PtGeO4 (No. 12), platinum vacancy (Vac_Pt) diffusion, ion charge: 1, path: the easiest; ML-r2SCAN on a learned potential's paths; migration barrier Em: 2.34 eV
ordered Zn0.125Cd0.875Se (No. 216), cadmium vacancy (Vac_Cd) diffusion, ion charge: 2, path: the easiest; ML-r2SCAN+rVV10 on a learned potential's paths; migration barrier Em: 0.95 eV
W4UTe11O48 (No. 2), interstitial oxygen diffusion, ion charge: 1, path: the easiest; ML-r2SCAN on a learned potential's paths; migration barrier Em: 1.32 eV
AlMnCo2 (No. 225), interstitial cobalt diffusion, path: the easiest; ML-r2SCAN on a learned potential's paths; migration barrier Em: 0.47 eV
Sr2SiO4 (Pnma), Sr migration by the vacancy mechanism, charge: 2, path: the easiest; ML-HSE06 on a learned potential's paths; migration barrier Em: 1.03 eV
WSrBa2N4 (No. 70), interstitial strontium diffusion, ion charge: 2, path: the easiest; ML-r2SCAN on a learned potential's paths; migration barrier Em: 0.59 eV
NaFe3Al6Si6O30B3F (No. 160), fluorine vacancy (Vac_F) diffusion, ion charge: -1, path: the easiest; ML-HSE06 on a learned potential's paths; migration barrier Em: 4.91 eV
Mn2LaScO6 (No. 123), oxygen vacancy (Vac_O) diffusion, path: the easiest; ML-r2SCAN+U on a learned potential's paths; migration barrier Em: 0.68 eV
NiSrBaGe (No. 160), barium vacancy (Vac_Ba) diffusion, path: the easiest; ML-r2SCAN on a learned potential's paths; migration barrier Em: 0.61 eV
Sc10CoRuAu8 (P4/mmm), Au migration by the interstitial mechanism, path: the easiest; ML-r2SCAN on a learned potential's paths; migration barrier Em: 0.51 eV
Ge2TeO6 (No. 162), interstitial germanium diffusion, ion charge: 2, path: the easiest; ML-r2SCAN on a learned potential's paths; migration barrier Em: 1.40 eV
ScSmSr3O6 (No. 167), oxygen vacancy (Vac_O) diffusion, ion charge: -2, path: the easiest; ML-HSE06 on a learned potential's paths; migration barrier Em: 0.62 eV
Sm2O2SiN2 (No. 164), oxygen vacancy (Vac_O) diffusion, ion charge: -2, path: the easiest; ML-r2SCAN on a learned potential's paths; migration barrier Em: 0.81 eV
Si7Ti (No. 215), silicon vacancy (Vac_Si) diffusion, path: the easiest; ML-r2SCAN on a learned potential's paths; migration barrier Em: 0.35 eV
HfSi2 (No. 63), interstitial silicon diffusion, path: the easiest; ML-r2SCAN on a learned potential's paths; migration barrier Em: 0.73 eV
Ta8NiSe8 (No. 62), interstitial selenium diffusion, path: the easiest; ML-r2SCAN on a learned potential's paths; migration barrier Em: 0.77 eV
PaCoAgO4 (No. 74), interstitial silver diffusion, ion charge: 1, path: the easiest; ML-r2SCAN+U on a learned potential's paths; migration barrier Em: 0.08 eV
Cs3CoN6O12 (No. 202), cobalt vacancy (Vac_Co) diffusion, ion charge: 2, path: the easiest; ML-HSE06 on a learned potential's paths; migration barrier Em: 1.94 eV
Ba5Al6O14 (Cmc21), Al migration by the vacancy mechanism, charge: 3, path: the easiest; ML-r2SCAN on a learned potential's paths; migration barrier Em: 1.97 eV
Li2S2 (No. 136), sulfur vacancy (Vac_S) diffusion, ion charge: -2, path: the easiest; ML-r2SCAN+rVV10 on a learned potential's paths; migration barrier Em: 0.70 eV
Sn4SrTeS6 (No. 7), interstitial sulfur diffusion, path: the easiest; ML-HSE06 on a learned potential's paths; migration barrier Em: 0.67 eV
Bi5Pb15Tl7O (No. 160), oxygen vacancy (Vac_O) diffusion, path: the easiest; ML-r2SCAN on a learned potential's paths; migration barrier Em: 1.57 eV
SrSi7P10 (No. 1), interstitial silicon diffusion, ion charge: 2, path: the easiest; ML-HSE06 on a learned potential's paths; migration barrier Em: 0.91 eV
Al2CaO4 (No. 74), oxygen vacancy (Vac_O) diffusion, ion charge: -2, path: the easiest; ML-r2SCAN+U on a learned potential's paths; migration barrier Em: 0.71 eV